Surrogate-model predictions

hexagonal Ru(0001) grown on cubic CsCl(110) | ML-estimated r²SCAN+rVV10 (remark: this method failed a lab check: work of separation) | work of separation: 0.59 J/m²